Surrogate-model predictions

I41/amd YSi2(001) on P63/mmc AuSn(10-10)
functional: ML-predicted r2SCAN+rVV10
work of separation W_sep: 1.4 J/m2

Rh(111)/ErMg(100) interface
functional: ML-predicted r2SCAN+rVV10
work of separation W_sep: 4.4 J/m2

Mg(10-10)/TbN(100) interface
functional: ML-predicted r2SCAN+rVV10
remark: this method failed a lab check: work of separation
work of separation W_sep: 1.2 J/m2

P63/mmc Ti(0001) on Fm-3m CaS(100)
functional: ML-predicted r2SCAN+rVV10
remark: this method failed a lab check: work of separation
work of separation W_sep: 1.3 J/m2

PbSe(111)/BaMg2As2(0001) interface
functional: ML-predicted r2SCAN+rVV10
work of separation W_sep: 0.9 J/m2

P63/mmc Pt2Si3(0001) on Pm-3m YB6(111)
functional: ML-predicted r2SCAN+rVV10
work of separation W_sep: 2.1 J/m2

Hf5Al3N(10-10)/Co2MnSi(110) interface
functional: ML-predicted r2SCAN+rVV10
work of separation W_sep: 3.9 J/m2

TaC(100)/ScN(100) interface
functional: ML-predicted r2SCAN+rVV10
remark: this method failed a lab check: work of separation
work of separation W_sep: 3.5 J/m2

Pa(110)/cubic CdSe(110) interface
functional: ML-predicted r2SCAN+rVV10
remark: this method failed a lab check: work of separation
work of separation W_sep: 2 J/m2

P63mc BeO(10-10) on C2/c CaGa4O7(100)
functional: ML-predicted r2SCAN+rVV10
work of separation W_sep: 1.8 J/m2

Fm-3m Al(100) on C2/m Zn2V2O7(110)
functional: ML-predicted r2SCAN+rVV10
remark: this method failed a lab check: work of separation
work of separation W_sep: 1.2 J/m2

ThSe(100)/TiSi2(010) (Fddd) interface
functional: ML-predicted r2SCAN+rVV10
work of separation W_sep: 1.8 J/m2